Estimated by a model fitted to DFT

Compound & Symmetry & Case & Functional & Remark & Result \\
\hline
SiGe, ordered as zinc blende (the real alloy is random) & - & extra, interstitial beryllium atom beside an As_Ge substitution & ML-HSE06 & - & energy released by the reaction As_Ge(+1) + Be_i(0) → As_Ge–Be_i(+1) 0.22 eV \\
MoS2 & - & mobile interstitial Pt with charge +2, bulk 2H & surrogate r2SCAN & - & migration barrier 1.15 eV \\
Si & Fd-3m & interstitially diffusing Cu in the +2 charge state, diamond-cubic & ML-predicted HSE06 & - & migration energy 0.43 eV \\
θ-Al2O3 & - & Nb_Al-H_i pair & ML-predicted HSE06 & - & E_B (neutral) 2.83 eV \\
β-Si3N4 & - & Hf replacing a Si atom paired with P substituting for Si & ML-HSE06 & - & complex binding energy, Hf_Si(-1) + P_Si(-1) → Hf_Si–P_Si(-2) 0.91 eV \\
argutite (GeO2) & - & Ba on Ge's site next to interstitial Cl & surrogate HSE06 & - & neutral complex dissociation energy 3.9 eV \\
MgO & Fm-3m & B on the Mg site paired with a Mg vacancy in charge state -1, rock-salt & estimated HSE06 & - & long-range migration barrier 2.25 eV \\
rhombohedral YOF & - & +2 state of Zr(i) & ML-predicted HSE06 & - & hopping barrier for long-range diffusion 1.92 eV \\
bulk 2H-WSe2 & - & single Li atom replacing W immediately neighbouring an extra Cu atom between lattice sites & ML-estimated HSE06 & - & binding energy of the pair in charge state -2 1.67 eV \\
monoclinic HfO2 & - & Ba on Hf's site next to Se on O's site & ML-HSE06 & - & charge-conserving binding energy for Ba_Hf(0) + Se_O(+4) → Ba_Hf–Se_O(+4) 3.54 eV \\
α-quartz SiO2 & - & Y substituting for Si next to Zr substituting for Si & surrogate HSE06 & - & energy lowering upon pairing, Y_Si(0) + Zr_Si(0) → Y_Si–Zr_Si(0) 0.42 eV \\
zircon (ZrSiO4) & - & La_Zr-Ti_Si pair & estimated HSE06 & shallow levels aren't counted & transition level for -1/-2 relative to the VBM 5.34 eV \\
SiC & F-43m & rhenium migration by the vacancy mechanism, 3C, on Si's site, paired with a vacancy of Si, charge +2 & estimated r2SCAN & - & migration barrier 5.32 eV \\
wurtzite GaN & - & Li-on-Ga substitution as a nearest neighbour of the Sn_Ga substitutional defect & ML-HSE06 & - & association energy for Li_Ga(-2) + Sn_Ga(+1) → Li_Ga–Sn_Ga(-1) 1.01 eV \\
monoclinic ZrO2 & - & W on Zr's site next to interstitial C & ML-estimated HSE06 & shallow levels aren't counted & -2/-3 transition level relative to the CBM (downward) 0.19 eV \\
crystalline InGaZnO4, with Ga and Zn ordered in rows & - & Ga on Zn's site next to interstitial Cr & ML-predicted HSE06 & shallow levels aren't counted & thermodynamic charge transition level (+4/+3) from the valence band 0.61 eV \\
zinc-blende BAs & - & C_i defect immediately neighbouring one Mg atom in place of a host B atom & surrogate HSE06 & - & Fermi-level-dependent binding energy at the conduction band's bottom 0.38 eV \\
A-La2O3 & - & W_La-Co_i pair & ML-estimated HSE06 & - & binding energy (positive if they attract) (Fermi level at mid-gap) 0.35 eV \\
cubic CdTe & - & N on the Te site paired with a F interstitial & estimated HSE06 & - & binding energy (positive if they attract) (N_Te(-1) + F_i(+1) → N_Te–F_i(0)) 0.91 eV \\
litharge-type SnO & - & Ag_Sn-Ga_Sn complex & surrogate HSE06 & - & binding energy (Fermi level at the valence band's top) 0.22 eV \\
Hf0.5Zr0.5O2 in hafnia's polar orthorhombic form, with Hf and Zr in alternate (001) planes & - & Na_Hf substitutional defect immediately neighbouring substitutional Si on the Hf site & ML-predicted HSE06 & - & binding energy (Fermi level at the host's own trapped hole's level) 0.8 eV \\
LaAlO3 & R-3c & interstitial Cr atom in the +3 charge state, rhombohedral & surrogate r2SCAN & - & diffusion barrier 2.06 eV \\
bixbyite In2O3 & - & complex of a Mg_In substitution and a Co interstitial & surrogate HSE06 & - & association energy for Mg_In(-1) + Co_i(+2) → Mg_In–Co_i(+1) 1.29 eV \\
wurtzite BeO & - & -1 state of Au_i & ML-estimated r2SCAN & - & migration barrier 0.96 eV \\